Estimates for ideal, clean interfaces

Tm(10-10) [P63/mmc]/Nb21S8(110) [I4/m] interface
functional: ML-predicted r2SCAN+rVV10
ideal work of separation (W_sep): 3.19 J m-2

CuInSe2(101) [I-42d]/CuGaSe2(101) [I-42d] interface
functional: ML-predicted r2SCAN+rVV10
ideal work of separation (W_sep): 0.79 J m-2

Nb2O5(111) [C2/c]/SiO2(110) [I-42d] interface
functional: ML-predicted r2SCAN+rVV10
ideal work of separation (W_sep): 1.72 J m-2

Zr5Te4(110) [I4/m]/Ir(100) [Fm-3m] interface
functional: ML-predicted r2SCAN+rVV10
ideal work of separation (W_sep): 2.91 J m-2

ZrN(100) [Fm-3m]/RuO2(100) [P42/mnm] interface
functional: ML-predicted r2SCAN+rVV10
ideal work of separation (W_sep): 3.15 J m-2

Pm-3m LaPd3(110) on P-43m Cu3NbSe4(110)
functional: ML-predicted r2SCAN+rVV10
remark: this method failed a lab check: work of separation
ideal work of separation (W_sep): 1.86 J m-2

Co2FeSi(110) [Fm-3m]/ZnF2(110) [P42/mnm] interface
functional: ML-predicted r2SCAN+rVV10
remark: this method failed a lab check: work of separation
ideal work of separation (W_sep): 0.78 J m-2

TbZn(110) [Pm-3m]/YRh2(110) [Fd-3m] interface
functional: ML-predicted r2SCAN+rVV10
ideal work of separation (W_sep): 3.32 J m-2

R-3m Ti5Al2C3(0001) on Fm-3m SnTe(111)
functional: ML-predicted r2SCAN+rVV10
remark: this method failed a lab check: work of separation
ideal work of separation (W_sep): 2.93 J m-2

Li(110) on NbC(001) (rock salt structure)
functional: ML-predicted r2SCAN+rVV10
remark: this method has passed no lab check, and failed one on pairs that react
separation work: 1.74 J m-2

RuB2(100) [Pmmn]/Ti3AlC2(0001) [P63/mmc] interface
functional: ML-predicted r2SCAN+rVV10
ideal work of separation (W_sep): 4.87 J m-2

NaCl(100) [Fm-3m]/MoS2(0001) [R3m] interface
functional: ML-predicted r2SCAN+rVV10
ideal work of separation (W_sep): 0.24 J m-2

Ta2C(0001) [P-3m1]/Co2FeAl(110) [Fm-3m] interface
functional: ML-predicted r2SCAN+rVV10
ideal work of separation (W_sep): 5.02 J m-2

KNbO3(100) [Amm2]/NaTmS2(10-14) [R-3m] interface
functional: ML-predicted r2SCAN+rVV10
ideal work of separation (W_sep): 0.46 J m-2

P21/m TaS3(10-2) on P21/m TiS3(001)
functional: ML-predicted r2SCAN+rVV10
remark: this method failed a lab check: work of separation
ideal work of separation (W_sep): 0.23 J m-2

MoB2(10-14) [R-3m]/GeTe(100) [Fm-3m] interface
functional: ML-predicted r2SCAN+rVV10
remark: this method failed a lab check: work of separation
ideal work of separation (W_sep): 1.68 J m-2